These calculated values have been blurred a little, so none is exact.

Note that the approximate DFT-HSE06 ΔEm for 3D migration for palladium hopping between interstitial positions in Y3Al5O12 (Ia-3d, garnet, charge state 0) is 0.1 eV.
For Sb for Si in the film (site 5, with 6 Ti and 2 Si as neighbours) at a contact of amorphous Ti0.50Si0.50 on Si, sample 23, the approximate r2SCAN (VASP, relaxed) segregation energy E_seg from the bulk is -0.42 eV.
Method: approximate DFT-HSE06; property: segregation energy from bulk GaAs; structure: iron sitting on aluminum or gallium sites where the Al0.5Ga0.5As layer meets the underlying GaAs(001) (1.56×10¹⁴ per cm²); value: -0.04 eV.
Our approximate r2SCAN+rVV10 with HSE06 band edges estimate of the hole Schottky barrier for the cubic YbHg(110)/tetragonal InGaSb2(112) [zincblende (110)] interface (remark: this method failed a lab check: a barrier's change between two metals on one substrate) is 0.1 eV.
Approximate DFT-r2SCAN predicts the ΔEv (In0.25Ga0.75N relative to GaN) for the interface between In0.25Ga0.75N and the GaN(0001) substrate to be 0.23 eV.
Result for the GaAs/Ge(001) heterointerface, approximate DFT-r2SCAN level, ΔEv (GaAs relative to Ge): about -0.55 eV.
We consider Ti on Zr's site next to interstitial O in monoclinic ZrO2 (P21/c) (remark: the host may rearrange around Ti_Zr–O_i(-3)), for which the approximate DFT-HSE06 pair binding energy for n-type limit, EF = Ec (isolated defects minus complex) is about -0.65 eV.
For the electron Schottky barrier for Pm-3m BaNbO3(100) on P-4m2 Si3Ge(210) [diamond structure (310)] (remark: this method failed a lab check: a barrier's change between two metals on one substrate), the approximate r2SCAN+rVV10 with HSE06 band edges value is about 0.6 eV.
This section concerns the Si_Hf-V_Hf complex in ferroelectric orthorhombic HfO2 (remark: the host may rearrange around Si_Hf–v_Hf(0); v_Hf(0) can rearrange into a lower defect; the host may rearrange around v_Hf(0); v_Hf can rearrange into a lower defect), whose pair binding energy for (Si_Hf-V_Hf)^× formed from Si_Hf^× + V_Hf^× (isolated defects minus complex) in approximate DFT-r2SCAN is about 0.83 eV.
Approximate r2SCAN+rVV10 puts the rigid work of separation for Pb(100)/single-layer PtS2 at about 0.17 J/m2.
Method: approximate r2SCAN+rVV10 with HSE06 band edges; property: hole Schottky barrier; structure: the orthorhombic ZrPtGe(001)/orthorhombic Cu2CdSiSe4(010) interface (remark: this method failed a lab check: a barrier's change between two metals on one substrate); value: about 0.9 eV.
The entry for a substitutional Pb impurity (Ge or Si site) at the Si0.75Ge0.25-on-Si(110) interface (0.6×10¹⁴ per cm²) (remark: the alloy is an ordered stand-in) records the approximate DFT-r2SCAN change in the band offsets of Si0.75Ge0.25 relative to Si as about 0.00 eV.
In approximate r2SCAN+rVV10 with HSE06 band edges, the hole Schottky barrier associated with monolayer HfS2 on RhTe2 (remark: this method failed a lab check: a barrier's change between two contacts, against spectra) is about 1.8 eV.
The approximate DFT-HSE06 pair binding energy for neutral defects (isolated defects minus complex) for the N_O-P_Ge complex in alpha-quartz GeO2 is 4.0 eV.
